Surrogate-model predictions

formula, method, remark, result
F-43m ZnSe(110) covered by P42/mnm CrO2(110), estimated r2SCAN+rVV10, this method failed a lab check: work of separation, work of separation (WoS) 0.74 J/m2
Fm-3m Ni(100) covered by Fddd TiGe2(001), estimated r2SCAN+rVV10, -, work of separation (WoS) 4.39 J/m2
R-3m BaGeF6(10-10) covered by Fm-3m KI(110), estimated r2SCAN+rVV10, -, work of separation (WoS) 0.42 J/m2
I-42m Cu2ZnGeSe4(001) covered by P4/nmm PrOCl(001), estimated r2SCAN+rVV10, -, work of separation (WoS) 0.45 J/m2
P21/c LaTaO4(100) on Pm-3m TlCl(110), estimated r2SCAN+rVV10, -, work of separation (WoS) 0.95 J/m2
P-3m1 Er2O2Se(0001) covered by Pm-3m NdHg(100), estimated r2SCAN+rVV10, this method failed a lab check: work of separation, work of separation (WoS) 1.86 J/m2
I41/amd YVO4(100) covered by P63/mmc Lu(10-11), estimated r2SCAN+rVV10, this method failed a lab check: work of separation, work of separation (WoS) 2.6 J/m2
CuZn(110) on LiCl(110) (rock salt structure), estimated r2SCAN+rVV10, this method failed a lab check: a work of adhesion's change between two substrates, interfacial cleavage energy 0.41 J/m2